Neural-network predictions:

ML-r²SCAN+SOC run on FrAl(SO4)2 (P-3, #147) finished: valence spin splitting coefficient α = 0.0000 eV Å
ML-r²SCAN+SOC run on RbBi3S5 (Pnma) finished: valence spin splitting coefficient α = 0.0000 eV Å
ML-r²SCAN+SOC run on NaScAs2S6 (Immm, #71) finished: valence spin splitting coefficient α = 0.0000 eV Å
ML-r²SCAN+SOC run on NaAlTe2O6 (Fddd) finished: valence spin splitting coefficient α = 0.0000 eV Å
ML-r²SCAN+SOC run on Li3GaO3 (P-1, #2) finished: valence spin splitting coefficient α = 0.0000 eV Å
ML-r²SCAN+SOC run on Pb3Sb2Se2S4 (R-3m) finished: valence spin splitting coefficient α = 0.0000 eV Å
ML-r²SCAN+SOC run on KPO2(SeO4) (Pbcm) finished: valence spin splitting coefficient α = 0.0000 eV Å
ML-r²SCAN+SOC run on SnSbSe2Cl (P21/m, #11) finished: valence spin splitting coefficient α = 0.0000 eV Å
ML-r²SCAN+SOC run on Y2TiO5(O2) (R32, #155) finished: valence spin splitting coefficient α = 0.0583 eV Å
ML-r²SCAN+SOC run on Tl2F3 (P-1, #2) finished: valence spin splitting coefficient α = 0.0000 eV Å
ML-r²SCAN+SOC run on RbPClF3 (P1, #1) finished: valence spin splitting coefficient α = 0.0646 eV Å
ML-r²SCAN+SOC run on FrKBe2Br6 (C2/c, #15) finished: valence spin splitting coefficient α = 0.0000 eV Å
ML-r²SCAN+SOC run on LiTl2YBr6 (P21/c, #14) finished: valence spin splitting coefficient α = 0.0000 eV Å
ML-r²SCAN+SOC run on C7H10I2Ti2OSe (P-1, #2) finished: valence spin splitting coefficient α = 0.0000 eV Å
ML-r²SCAN+SOC run on Rb2LiAgCl4 (P21, #4) finished: valence spin splitting coefficient α = 0.0892 eV Å
ML-r²SCAN+SOC run on TiGePoO6 (P-1) finished: valence spin splitting coefficient α = 0.0000 eV Å
ML-r²SCAN+SOC run on LiTl2GaF6 (Fm-3m, #225) finished: valence spin splitting coefficient α = 0.0000 eV Å
ML-r²SCAN+SOC run on MgCl2 (R-3m) finished: valence spin splitting coefficient α = 0.0000 eV Å
ML-r²SCAN+SOC run on C4H14I4Li2Pd (P21/c, #14) finished: valence spin splitting coefficient α = 0.0000 eV Å
ML-r²SCAN+SOC run on Ca9BeAl3P11 (C2) finished: valence spin splitting coefficient α = 0.0371 eV Å
ML-r²SCAN+SOC run on Rb2ThF6 (Fm-3m, #225) finished: valence spin splitting coefficient α = 0.0000 eV Å
ML-r²SCAN+SOC run on Sc7Bi2HSe13 (Immm) finished: valence spin splitting coefficient α = 0.0000 eV Å
ML-r²SCAN+SOC run on indium(III) chloride (InCl3) (Pnma, #62) finished: valence spin splitting coefficient α = 0.0000 eV Å
ML-r²SCAN+SOC run on C4H21AsO6 (P21/m, #11) finished: valence spin splitting coefficient α = 0.0000 eV Å